Estimates only: a machine-learned model predicted what each named method would give, and no value below is a calculation or measurement. Some random noise has been added.

Within ML-predicted HSE06, the binding energy (separated minus paired, all defects neutral) for germanium with the Hf_i defect sitting right next to one Mg atom in place of a host Ge atom comes to 2.1 eV.
This section concerns a defect pair in silicon with substitutional P next to a single Zr atom replacing Si (remark: all defects neutral), whose pairwise binding energy in ML-predicted HSE06 is about 0.90 eV.
The ML-predicted HSE06 interstitial trapping energy (energy before capture minus energy after, neutral charge states throughout) for the defect in germanium made by adding one Al atom in an interstitial position to the vacancy-dopant cluster Sb2V is 4.2 eV.
The interstitial-to-cluster binding energy for a complex of one vacancy and two As on adjoining lattice sites in Si (Fd-3m) after capturing a single Pd interstitial (remark: all defects neutral), according to ML-predicted HSE06, is about 3.57 eV.
Checked the ML-predicted HSE06 pair binding energy for the Al_Ge substitutional defect with a single Cu atom replacing Ge as its nearest neighbour in Ge (Fd-3m) (remark: all defects neutral) and got about 0.2 eV.
As for a complex of a single Cu interstitial and one Ta atom in an interstitial position at nearest-neighbour separation in germanium (remark: all defects neutral), the binding energy with ML-predicted HSE06 comes out at about 0.6 eV.
Going by ML-predicted HSE06, the neutral-interstitial binding energy for an extra Pd atom between lattice sites held at the vacancy-dopant cluster ZnV in germanium should be about 3.0 eV.
Here the neutral-pair binding energy (positive when the pair is more stable than its separate neutral parts) for a defect pair in SiGe (F-43m) with a single Zr interstitial next to one O atom in place of a host Ge atom is given by ML-predicted HSE06 as 2.88 eV.
Question: For the vacancy-dopant cluster Sn3V in silicon after capturing an extra Zn atom between lattice sites, what is the incremental binding energy (separate cluster and interstitial minus the combined complex, all neutral) in ML-predicted HSE06? Answer: 3.2 eV.
Next is an interstitial Ag atom next to Mo substituting for Si in Si (Fd-3m) (remark: all defects neutral), where ML-predicted HSE06 puts the binding energy at about 2.8 eV.
Density functional theory with ML-predicted HSE06 puts the attachment energy (one extra neutral interstitial joining a neutral cluster, positive if bound) for a single Te4V defect in Si (Fd-3m) with an extra B atom between lattice sites attached at 0.4 eV.
With ML-predicted HSE06, the binding energy (separated minus paired, all defects neutral) for a complex of Te occupying one Si site and an interstitial B atom at nearest-neighbour separation in silicon is about 1.4 eV.
For a single H interstitial in the first coordination shell of interstitial Mo in Ge (Fd-3m), the neutral-pair binding energy (positive when the pair is more stable than its separate neutral parts) at the ML-predicted HSE06 level of theory is 1.9 eV.
[ML-predicted HSE06] The capture energy (drop in energy on adding one neutral interstitial to the neutral cluster) for the Hf_i defect trapped by the Ga2V complex in silicon is about 2.7 eV.
Method: ML-predicted HSE06; property: neutral-state binding energy; structure: a complex of one H atom in place of a host Si atom and Sn occupying one Ge site at nearest-neighbour separation in SiGe; value: 1.0 eV.
ML-predicted HSE06 puts the pairwise binding energy for a defect pair in Ge (Fd-3m) with one Hf atom in an interstitial position next to Bi at a site normally held by Ge (remark: all defects neutral) at -0.2 eV.
